Machine-learning estimates, not calculations

With ML-r2SCAN+rVV10, we obtain for Pmn21 WTe2(001) on P42/ncm AuI(001) (remark: this method failed a lab check: work of separation) a work of separation of 0.2 J/m².